According to ML-r2SCAN+rVV10, 1L MoSi₂N₄ in contact with Fe(110) has an unrelaxed separation energy per unit area of 0.44 J m⁻².
At the ML-r²SCAN level, monoclinic K₆Li₂ZrPd₄Se₆ (P2) shows an effective mass of holes of 1.56 m0.
According to ML-r2SCAN with HSE06 band edges, a niobium atom occupying a calcium lattice site in orthorhombic SrCaGe (Pnma) (remark: further charges may be stable) has a (0/-) defect level above the top of the valence band of 0.84 eV.
At the ML-r²SCAN level, Ga26VN27 (Fm-3m) (at 300 K) shows an isotopically pure κ_ph of 8.7 W/mK.